These calculated values have been blurred a little, so none is exact

When the first-neighbour pair formed by the V_Ge defect and C substituting for Si in zinc-blende SiGe (space group F-43m) (an ordered alloy) is calculated with approximate HSE06 (remark: C_Si–v_Ge(-1) can rearrange into a lower defect; C_Si–v_Ge(-2) can rearrange into a lower defect), the -1/-2 level relative to the VBM is 0.99 eV.
We ran approximate HSE06 on Be replacing a Ga atom paired with Ga in place of one As atom in zinc-blende GaAs and found that its -1/-2 thermodynamic level (from VBM) is 0.93 eV.
We ran approximate HSE06 on S on C's site in C (space group Fd-3m) and found that its +1/0 thermodynamic level (from VBM) is 3.74 eV.
When Al on Si's site next to Mg on Si's site in α-quartz SiO2 is calculated with approximate HSE06 (remark: the host may rearrange around Al_Si–Mg_Si(+1); the host may rearrange around Al_Si–Mg_Si(0)), the +1/0 level, VBM-referenced is 1.03 eV.
When nitrogen on the carbon site next to phosphorus at a carbon site in 4H-SiC is calculated with approximate HSE06, the transition level above valence band (+2/+1) is 2.67 eV.
We ran approximate HSE06 on substitutional Ge on the Zr site as a nearest neighbour of Cl on the O sublattice in baddeleyite (ZrO2) (remark: Cl_O–Ge_Zr(+5) may not be converged; the host may rearrange around Cl_O–Ge_Zr(+5)) and found that its transition level above valence band (+5/+1) is 0.85 eV.
We ran approximate HSE06 on a nearest-neighbor pair of yttrium on the zirconium site and an aluminum atom occupying a zirconium site in HfZrO4 (space group Pc) (an ordered alloy) (remark: the host may rearrange around Al_Zr–Y_Zr(+1)) and found that its +1/0 charge-state transition energy above the VBM is 0.32 eV.
We ran approximate HSE06 on Ti at a site normally held by Hf directly beside one Si atom in place of a host Hf atom in HfSiO4 (space group I41/amd) (remark: Si_Hf–Ti_Hf(-4) may not be converged) and found that its ε(-3/-4) referenced to the valence band edge is 6.71 eV.
We ran approximate HSE06 on Li occupying one Be site as a nearest neighbour of Li substituting for Be in wurtzite BeO (space group P63mc) and found that its ε(-1/-2) − E_V is 2.45 eV.
When O on N's site next to a vacancy of N in cubic BN is calculated with approximate HSE06 (remark: O_N–v_N(-2) can rearrange into a lower defect; O_N–v_N(-2) has rearranged away from the named sites; O_N–v_N can rearrange into a lower defect; at or just beyond a band edge in HSE06), the location of ε(0/-2) above the valence band edge is 5.74 eV.
When a nearest-neighbor pair of a C_O substitution and C replacing an O atom in ferroelectric orthorhombic HfO2 is calculated with approximate HSE06 (remark: a level of C_O–C_O may be missing), the ε(-1/-2) − E_V is 3.94 eV.
We ran approximate HSE06 on a F_S substitution in bulk 2H-MoS2 and found that its transition level above valence band (0/-1) is 1.66 eV.